Estimates, from a fitted model

# ML-estimated fundamental gap [electron volts]; ML-estimated Debye temperature Θ_D [K]; ML-estimated fusion temperature [K]
Ag$_2$SnP$_2$, 0.85 210 895
KW$_3$O$_9$, 3.10 350 1516
CsHf$_{0.59}$W$_{1.41}$O$_6$, 3.48 280 1532
Ba2B4Ag2O9, 3.26 280 1224
ScAsO$_3$, 4.31 380 1306
Sm$_2$Os$_{0.3}$Ir$_{0.7}$MgO$_6$, 0.83 410 1883
VPtBiO6, 1.65 330 1303
GdZnO3, 4.09 400 1833
TaSe$_4$Au, 0.67 180 1214
Ag$_{0.92}$Cu$_{0.08}$GaS$_2$, 2.62 260 1250
GeNiSe$_3$, 1.12 210 1076
BaIr$_{3.17}$Ni$_{0.83}$S$_8$, 0.74 290 1590
Ni$_2$GaPSe$_5$, 1.19 210 1045
HfV$_2$MoO$_9$, 1.76 360 1595
Rb$_2$SnCl$_{5.64}$Br$_{0.36}$, 4.04 150 785
DyTe2Ag, 1.17 180 1365